Estimated by a model fitted to DFT

At the ML-r2SCAN+rVV10 level, I41/amd Sn(110) on Fm-3m Rb2O(111) (remark: this method failed a lab check: work of separation) shows a work of separation of 0.45 J/m².